Estimates, from a fitted model

For each compound: ML-estimated heat of formation [eV per atom]; ML-estimated thermal conductivity [W/(m K)]
BaBi: -1.05 3.83
Fm-3m Na0.25Li0.75BH4: -0.32 3.41
NiBi2.52As0.4: -0.07 9.4
CoAs2.8616Bi0.0584: -0.25 10.2
FeOPr3: -1.18 2.18
Ru2SO6: -1.16 6.8
Ga3Pd: -0.41 29.8
LiMgCl3: -2.17 2.05
P6/mmm HoIr5: -0.29 21.7
Sr10Ca2GeTe15Si: -1.55 0.71
Ta3Al2: -0.28 25.1
Sr3Zr5Ge2N5: -1.37 15.4
zirconium difluoride: -3.28 7.0
Rb2RuF6: -2.56 1.27
Ge2Se3: -0.34 2.05
CdH4Cl2O2: -1.14 1.43